rhombohedral Mn2FeTi3(VO4)6 (R3, no. 146); ML-r2SCAN+U; CBM effective mass: 12.3 m_0